Neural-network predictions for known or invented materials (not calculations):

triclinic C17H10Br2O4Zn (P-1) was studied in ML-r2SCAN+rVV10, where its estimated minimum direct energy gap equals 2.85 eV. rhombohedral Sr3TeO6 (R-3) was studied in ML-r²SCAN, where its estimated minimum direct energy gap equals 3.91 eV. ZnSiSb2 (I-42d) was studied in ML-HSEsol, where its estimated minimum direct energy gap equals 1.26 eV. Within ML-r²SCAN, orthorhombic TlLaO2Se (Cmcm) is found to have an estimated minimum direct energy gap of 1.18 eV. Within ML-r2SCAN+rVV10, tetragonal In2Ba3O5F2 (I4/mmm) is found to have an estimated minimum direct energy gap of 3.16 eV. Within ML-r²SCAN, Rb2HfF6 (C2/m) is found to have an estimated minimum direct energy gap of 7.83 eV. monoclinic C6H4KFO3 (P21/c) was studied in ML-HSE06, where its estimated minimum direct energy gap equals 4.97 eV. Within ML-r2SCAN+rVV10, Cs2Sr2BiAs (P4mm) is found to have an estimated minimum direct energy gap of 1.35 eV. monoclinic MnBaF4 (P21/c) was studied in ML-HSE06, where its estimated minimum direct energy gap equals 5.20 eV. Within ML-r²SCAN, VAsSe2 (Pna21) is found to have an estimated minimum direct energy gap of 0.45 eV. Within ML-HSE06, triclinic PbLi2KF8 (P-1) is found to have an estimated minimum direct energy gap of 3.94 eV. cubic TaAlBa2O6 (Fm-3m) was studied in ML-HSE06, where its estimated minimum direct energy gap equals 5.12 eV. Within ML-HSE06, orthorhombic LiSbO2 (Pnma) is found to have an estimated minimum direct energy gap of 3.86 eV. NaNiAsF6 (P3) was studied in ML-HSE06, where its estimated minimum direct energy gap equals 5.67 eV. Within ML-HSE06, triclinic Al2AcO4Br (P-1) is found to have an estimated minimum direct energy gap of 5.73 eV. Within ML-HSE06, monoclinic ordered Ga0.75Al1.25O3 (Pm) is found to have an estimated minimum direct energy gap of 5.46 eV.